Surrogate-model predictions

Crystal & Theory & Work of separation [J m-2] \\
\hline
C2/m TaAs2(10-1) on Pm-3m YZn(111) & surrogate r²SCAN+rVV10 & 2.71 \\
Pm-3m CsPbF3(110) on I41/amd ScVO4(101) & surrogate r²SCAN+rVV10 & 0.73 \\